# Learned estimates of DFT results for known or invented materials (not calculations)

ML-r²SCAN+U predicts that C3CrO6 (R-3) has a minimum lattice thermal conductivity of 1.26 W/(m K).